Formula & Functional & Free energy of grain boundary segregation [eV] \\
\hline
Mg in Cu at 700 K & ML-r²SCAN & -0.5 \\
Pt solute in Rh at 550 K & ML-r²SCAN & -0.2 \\
Co in hcp Co at 700 K & ML-r²SCAN & -0.1 \\
Br in Ni at 600 K & ML-r²SCAN & -1.3 \\